# A fitted model's guesses for materials that may not exist

| crystal | space group | functional | result |
|---|---|---|---|
| monoclinic Sr3Sb14 | #14 | ML-r2SCAN | high-frequency dielectric constant 15.1 |
| monoclinic Li6Be7Ge3SeS15 | #9 | ML-r2SCAN | high-frequency dielectric constant 4.73 |
| monoclinic Ba2As2O7 (barium pyroarsenate) | #12 | ML-HSE06 | high-frequency dielectric constant 2.71 |
| monoclinic Ga2HgSe3S | #15 | ML-HSE06 | high-frequency dielectric constant 6.71 |
| monoclinic ordered SiSe1.5S0.5 | #5 | ML-r2SCAN | electronic dielectric permittivity ε_el (r2SCAN meta-GGA) 5.54 |
| Ba3IrO5 | P4212 | ML-HSE06 | high-frequency dielectric constant 4.77 |
| CaAcTaCl2O10 | Amm2 | ML-r2SCANh | high-frequency dielectric constant 3.01 |
| trigonal Li2Ti3Cu2AuIn3 | #156 | ML-HSEsol | high-frequency dielectric constant 22.7 |
| hexagonal Ta2SnW2O12 | #174 | ML-r2SCAN | high-frequency dielectric constant 4.32 |
| BGaAs2 | R3m | ML-HSE06 | high-frequency dielectric constant 10.4 |
| tetragonal ordered GaAs0.8P0.2 | #82 | ML-r2SCAN | high-frequency dielectric constant 11.0 |
| triclinic InV6Se8 | #2 | ML-HSE06 | high-frequency dielectric constant 12.4 |